Approximate values: calculated results with some random noise added.

As for Zr in the Ni matrix (T = 900 K), the free energy of segregation to grain boundaries with approximate r2SCAN comes out at -0.96 eV.
In approximate HSE06, the binding energy (positive if they attract) (between neutral defects) associated with the Ge–O complex (Ge_La–O_i) in hexagonal La2O3 (P-3m1, No. 164) is 2.1 eV.
The approximate r2SCAN number for the metastable transition level above valence band (+1/0) of the Mg–S complex (Mg_Si–S_O) in quartz (SiO2) (P3221, No. 154) (remark: Mg_Si–S_O(+1) may not be converged) is about 1.97 eV.
Approximate r2SCAN puts the binding energy (positive if they attract) (N_O(+2) + F_i(-1) → N_O–F_i(+1)) for the N–F complex (N_O–F_i) in bixbyite In2O3 (Ia-3, No. 206) (remark: N_O–F_i(+1) can rearrange into a lower defect; the host may rearrange around N_O–F_i(+1); N_O–F_i can rearrange into a lower defect; F_i can rearrange into a lower defect) at 1.14 eV.
With the approximate HSE06 with spin–orbit coupling functional, the shift of the electron barrier for the arsenic dopant replacing germanium at site 6 of atomic plane 4 (coordinated by 2 Ge and 2 Si) at the interface between Si0.5Ge0.5 and amorphous Ti0.50(Si,Ge)0.50, wide sample 6 works out to -0.6 eV.
For the GaP/Si(001) heterojunction with Br incorporated interstitially at the interface (0.84×10¹⁴ atoms/cm²), the approximate r2SCAN segregation energy (from the interior of Si) is about 0.29 eV.
The approximate HSE06 number for the binding energy (positive if they attract) (between neutral defects) of the Al–Li complex (Al_Ga–Li_i) in beta-Ga2O3 is 0.1 eV.
Going by approximate r2SCAN, the segregation energy (from the interior of AlAs) for Se in place of As at the interface of AlAs on GaAs(001) (0.78×10¹⁴ per cm²) should be 0.0 eV.
Question: For the La–La complex (La_Zr–La_Zr) in baddeleyite (ZrO2) (remark: the host may rearrange around La_Zr–La_Zr(0)), what is the binding energy (positive if they attract) (between neutral defects) in approximate HSE06? Answer: about 1.03 eV.
When the junction between In0.375Al0.3125Ga0.3125P and Al0.1875Ga0.8125As0.375P0.625 on a (001) GaAs substrate is treated with approximate HSE06 with spin–orbit coupling, the hole barrier from the first layer into the second is about -0.7 eV.
Within the approximate HSE06 approximation, the segregation energy (from the interior of Si0.75Ge0.25) for Sb substituting for Ge or Si at the Si0.75Ge0.25/Si(001) heterointerface (1.69×10¹⁴ atoms/cm²) (remark: the alloy is an ordered stand-in) takes the value about -0.10 eV.
The approximate r2SCAN+rVV10 with HSE06 band edges result for the hole barrier of the P63/mmc Ti2AlN(0001)/P6322 SrTa4O11(11-20) interface (remark: this method failed a lab check: a barrier's change between two metals on one substrate) is about 3.95 eV.
For the energy relative to the main interface site (in place of N, in the sixth atomic layer of GaN) of S in place of N at the interface of Al0.25Ga0.75N on GaN(0001) (2.85×10¹⁴ per cm²), approximate r2SCAN yields 0.1 eV.
Estimated transition level above valence band (+2/+1) for the Mg–Cu complex (Mg_Hf–Cu_i) in monoclinic HfO2 (approximate HSE06): 0.08 eV.
[approximate HSE06] The transition level below conduction band (+2/+1) for Pt on Si's site next to interstitial Na in diamond cubic Si (Fd-3m) is 0.48 eV.
Approximate r2SCAN+rVV10 with HSE06 band edges puts the electron barrier from the lower sheet into the upper for a bilayer with SnS on top of MoTeSe at about 0.57 eV.
